Compound  Space group  System  Functional  Work function φ [eV]
rhombohedral FePt2Ti2  R-3m, no. 166  (0001) surface plane  ML-r²SCAN  4.35
orthorhombic La2HgTeSe5  Cmc2_1, no. 36  (100) surface plane  ML-r²SCAN+rVV10  4.71
monoclinic Mo2NiPd8  C2/m, no. 12  (010) surface plane  ML-r²SCAN  4.74
monoclinic Ga3Pd4  C2/m, no. 12  (100) surface plane  ML-r²SCAN  4.49
UCr2Ge2  I4/mmm  (103) surface  ML-r²SCAN  3.96
orthorhombic AgNiIr  Imma, no. 74  (010) surface plane  ML-r²SCAN+rVV10  4.65
trigonal Zr3C2Sn2  P-3m1, no. 164  (0001) surface plane  ML-r²SCAN  5.15
orthorhombic TaGa  Pmma, no. 51  (010) surface plane  ML-r²SCAN  4.44
CoNbSi2  Pnma  (121) surface  ML-r²SCAN+rVV10  4.63
beta-Mn-type Mo3Al2C  -  (310) surface plane  ML-r²SCAN+rVV10  4.34
HfNb2P3  I4/mmm  (110) surface  ML-r²SCAN  3.99
monoclinic CsCr2O4  P2_1/m, no. 11  (001) surface plane  ML-r²SCAN+U  1.52
trigonal Ti9C2O4  P-3c1, no. 165  (10-12) surface plane  ML-PBEsol  3.18
hexagonal Zr3MnCu2  P6_3/mmc, no. 194  (10-12) surface plane  ML-r²SCAN  3.57
Hf4Sc3V9O8  P6322  (10-10) surface  ML-r²SCAN  3.39
monoclinic FeCoGe2  P2_1, no. 4  (001) surface plane  ML-r²SCAN  4.57